This document contains no calculations or measurements, only machine-learned estimates of what each named method would give. Some random noise has been added.

Within ML-r²SCAN, the interface segregation energy for the Cr3Ge (A15)/Ge (111) heterointerface hosting the Cr_i defect (remark: an idealized interface) comes to about -3.7 eV.
In this work, the association energy (neutral pair from neutral constituents, energy cost of separating the pair) for Ge on Sn's site next to interstitial Zn in alpha-SnO (P4/nmm) at the ML-HSE06 level is 0.25 eV.
Result for a single zinc interstitial at the interface that SiGe (001) forms with ZrIr3 (relaxed from COD 1523584) (remark: an idealized interface), ML-r²SCAN level, segregation energy per atom (most stable interface position minus a position inside the semiconductor): -2.3 eV.
[ML-HSE06] The binding energy of the complex (isolated defects minus complex) for neutral defects for a defect pair of Na on the Ti site and a Ta interstitial (Na_Ti–Ta_i) in antiferrodistortive SrTiO3 is 6.65 eV.
Our ML-r²SCAN estimate of the relaxed separation work (lower of the values for leaving the impurity on the film or on the substrate) for a layer of Au (111) on a substrate of ReO3 (110) with a sheet density of 6.3e14 carbon atoms per cm² sandwiched between them (remark: not checked against measurements) is 0.1 J/m².
Based on ML-HSE06, the attachment energy (one extra neutral interstitial joining a neutral cluster, positive if bound) for diamond cubic Si (Fd-3m) containing nickel at an interstitial site attached to the vacancy-centred C3V cluster is estimated at about 2.24 eV.
The ML-HSE06 value of the Eb for neutral defects (energy released on pairing) for Ba on Si's site next to Zr on Si's site in zinc-blende SiGe (F-43m, an ordered alloy) is 1.0 eV.
In the case of interstitial scandium at the interface between Nb3Ge (A15) and Si (001) (remark: an idealized interface), the segregation energy (final minus initial energy as the dopant leaves the semiconductor interior for the best interface site) from ML-r²SCAN is -2.8 eV.
At the ML-HSE06 level, the E_bind (neutral pair from neutral constituents, energy cost of separating the pair) for the Nb_Y–Vac_O pair in cubic Y2O3 is 0.26 eV.
We report the ML-r²SCAN interfacial segregation energy for cobalt at an interstitial site at the plane of contact between Sc5Si3 and SiGe (001) (remark: an idealized interface) as about -2.2 eV.
Estimated association energy (> 0 is attractive) for neutral defects for interstitial Au next to interstitial Cu in ceria (CeO2) (Fm-3m) (ML-HSE06): 2.4 eV.
For the best-site segregation energy of a single magnesium atom replacing Si at the boundary between SiGe (001) and a film of Zr5Ge3 (Mn5Si3 type) (remark: an idealized interface), ML-r²SCAN yields -1.89 eV.
For the Cu (111)/LiNbO3 (11-20) stack with oxygen at a dose of 3.7e14 cm^-2 between the layers (remark: not checked against measurements), we find the ML-r²SCAN relaxed work of adhesion to be 1.4 J/m².
Evaluating the interfacial segregation energy for the Cl_i defect in the interfacial region of HfGa2/Ge (001) (remark: an idealized interface) with ML-r²SCAN gives about -2.30 eV.
